Source of all values: a machine-learned model estimating the named method's output, not calculations or measurements. Some random noise has been added.

The value we adopt for the ML-estimated r2SCAN interface segregation energy (referenced to the dopant inside the semiconductor, negative if the best interface site attracts it) of antimony occupying one Si site at the plane of contact between Zr5Te4 and Si(100) (remark: an idealized interface) is -1.5 eV.
Modelling tin substituting for Si in the interfacial region of Ru2Si (Co2Si type)/SiGe(100) (remark: an idealized interface) with ML-estimated r2SCAN, one finds that the segregation energy (minimum dopant energy over interface sites minus its energy within the semiconductor) is about 0.0 eV.
As for the Sn(100)/Hf-ended SrHfO3(101) boundary decorated with 4.5 atoms/nm² of carbon (remark: not checked against measurements), the relaxed separation work (lower of the values for leaving the impurity on the film or on the substrate) with ML-estimated r2SCAN comes out at 0.75 J m-2.
ML-estimated r2SCAN puts the solute segregation energy (energy with the dopant at its preferred interface site less that with it in the semiconductor) for bismuth occupying one Ge site at the interface between ZrN (rock salt) and Ge(100) (remark: an idealized interface) at -1.99 eV.
Checked the ML-estimated r2SCAN segregation energy per atom (most stable interface position minus a position inside the semiconductor) for V5Si3 on SiGe(110) with a single molybdenum interstitial at the interface (remark: an idealized interface) and got about -3.2 eV.
The ML-estimated r2SCAN functional places the relaxed film-substrate work of separation for the Cr(110)/YSi(111) boundary decorated with 8.5e14 atoms/cm² of carbon (remark: not checked against measurements) at 2.66 J m-2.
Checked the ML-estimated HSE06 binding energy (positive if they attract) (between neutral defects) for zinc on the silicon site neighboring platinum on the silicon site (Zn_Si–Pt_Si) in zinc-blende SiGe (compositionally ordered alloy) and got 0.8 eV.
The short answer is that the ML-estimated r2SCAN+rVV10 impurity-modified work of separation for Rh(111) on LiTaO3(10-10) with nitrogen impurities at 1.1e15 cm⁻² between them (remark: this method failed a lab check: a work of adhesion's change between two substrates) is 0.3 J m-2.
Within the ML-estimated r2SCAN approximation, the minimum segregation energy (interface minus semiconductor interior, at the most favourable site) for silicon at a site normally held by Ge at the boundary between Ge(100) and a film of Ni2Si (Co2Si type) (remark: an idealized interface) takes the value -0.4 eV.
When a magnesium–gold defect pair (Mg_W–Auᵢ) in 2H-WSe₂ is treated with ML-estimated HSE06, the binding energy E_b for neutral defects (> 0 is attractive) is 1.6 eV.
ML-estimated HSE06 predicts the binding energy E_b (neutral pair from neutral constituents, positive means attraction) for the C–Ti complex (C_F–Ti_i) in cubic CaF2 to be about 6.2 eV.
The ML-estimated HSE06 value of the neutral complex binding energy for an adsorbed molybdenum atom and an extra lithium atom on the monolayer on neighbouring sites in single-layer MoSe2 is 1.3 eV.
The ML-estimated HSE06 data give the pairing energy (neutral defects, positive = bound) for Au on In's site next to interstitial vanadium in CuAu-I ordered InGaAs2 (P-4m2, an ordered alloy) as about 2.0 eV.
For Sn(100)/C54-type TiSi2(010) with nitrogen at a dose of 4.9e14 cm^-2 between film and substrate (remark: not checked against measurements), ML-estimated r2SCAN gives the separation energy per unit area (after relaxation, impurity kept on the side that minimizes the energy) as 0.6 J m-2.
Here the work of separation after relaxation for the Au(111)/Si-ended La2SiO5(010) junction incorporating 1.4e15 atoms/cm² of aluminum (remark: not checked against measurements) is given by ML-estimated r2SCAN as 0.76 J m-2.
Entry for Mn on Ge's site next to interstitial Cu in diamond-cubic Ge (Fd-3m): ML-estimated HSE06 E_bind (> 0 is attractive) for neutral pair from neutral constituents = about 1.85 eV.
For the relaxed work of separation of MoSi2(001) covered first with silicon at 12.0 atoms per nm² and then with Ag(111) (remark: this method has passed no lab check, and failed one on pairs that react), ML-estimated r2SCAN+rVV10 yields about 1.8 J m-2.
